Estimates, from a fitted model

For each compound: ML-estimated thermal conductivity κ [W/(m K)]; ML-estimated fusion temperature [K]; ML-estimated Young's modulus [GPa]
Ca3 Ga2 Ge3 | 3.64 1218 80
In2 S6 Si1 Sr1 | 0.82 1301 52
Ag0.1Al0.2Cu0.88In0.8Te2 | 1.87 1055 51
Cd1 Fe1 | 28.1 1173 108
Ge3 Mg2 P8 Sr1 Zn3 | 2.73 1285 96
Pb1 Se2 Sn1 (Pnma) | 0.63 1075 48.2
As2 Be1 Sn1 | 11.1 1218 103
F5 K1 Sr2 | 2.75 1431 64
Nb4 Rh1 S8 | 3.42 1633 137
Ag6 Cs4 Se5 | 0.351 1047 25.6
Cs9 Sb1 Te6 | 0.418 941 14.8
As4 Cs1 Eu1 O12 | 2.90 1216 71
Gd1 O1 Pt1 | 12.7 2170 146
Yb3BSe3O3 | 1.95 1555 81
Sr3Ca2Sn4F18 | 1.02 926 59
potassium calcium fluoride | 4.44 1409 70
Al5 S12 Sm3 | 1.62 1445 88
GaSbSCl2 | 1.03 609 26.0
I9 K3 Sb2 | 0.337 772 15.8
O3 Sn1 Tl2 | 1.88 1008 42.3
As3 Ni1 | 16.2 1014 141
TiGeO4 | 4.97 1575 262
Cd0.89Ca0.11F2 | 2.12 1269 82
scandium tribromide | 1.70 1009 25.9